Surrogate-model predictions

surrogate HSE06 run on monoclinic HfO2 (P21/c), Sn on Hf's site next to interstitial Ni (remark: shallow levels aren't counted) finished: (+1/0) thermodynamic transition level below the conduction band edge = 2.55 eV
ML-estimated HSE06 run on monoclinic ZrO₂ (P2₁/c, monoclinic), Ba_Zr–Cu_Zr center finished: pairing energy for E_F = E_v + E_g/2 (energy cost of separating the pair) = 0.3 eV
estimated HSE06 run on beta-Si₃N₄ (P6₃/m, hexagonal), Sr_Si–Ti_Si center (remark: shallow levels aren't counted) finished: (-2/-3) thermodynamic transition level above the valence band edge = 4.85 eV
ML-predicted HSE06 run on wurtzite GaN (P6₃mc, hexagonal), Li_Ga–Niᵢ center finished: pairing energy for Li_Ga⁻² + Niᵢ⁰ ⇌ (Li_Ga-Niᵢ)⁻² (energy cost of separating the pair) = 0.99 eV
ML-HSE06 run on zinc-blende GaAs (F-43m, cubic), Ga_As–La_Ga center (remark: shallow levels aren't counted) finished: (-1/-2) thermodynamic transition level above the valence band edge = 0.91 eV
ML-estimated r2SCAN run on ZnO (P6₃mc, hexagonal), interstitial Ru (Ruᵢ) diffusion, wurtzite, charge state +4 finished: migration barrier = 1.47 eV
surrogate HSE06 run on Si (Fd-3m), Ga migration by the interstitial mechanism, diamond-cubic, charge -1 finished: migration barrier = 0.96 eV
ML-predicted HSE06 run on α-Al2O3 (R-3c), C on O's site next to Sb on Al's site (remark: shallow levels aren't counted) finished: (+8/+6) thermodynamic transition level below the conduction band edge = 7.87 eV
ML-estimated HSE06 run on 2H-WSe₂, B_W–Cl_Se center finished: pairing energy for B_W⁻³ + Cl_Se⁺¹ ⇌ (B_W-Cl_Se)⁻² (energy cost of separating the pair) = 1.81 eV
ML-predicted HSE06 run on HfZrO4 (Pc), vacancy of Hf next to a vacancy of Zr, an ordered alloy finished: pairing energy for Va_Hf⁻⁴ + Va_Zr⁻² ⇌ (Va_Hf-Va_Zr)⁻⁶ (energy cost of separating the pair) = -0.13 eV
surrogate HSE06 run on beta-SiC, Ga_C–P_Si center finished: pairing energy for neutral defects (energy cost of separating the pair) = 2.38 eV
ML-estimated HSE06 run on CuAu-type In₀.₅Ga₀.₅As, C_As–Nb_Ga center, alloy with ordered site occupancy finished: pairing energy for p-type limit, E_F = E_v (energy cost of separating the pair) = 0.72 eV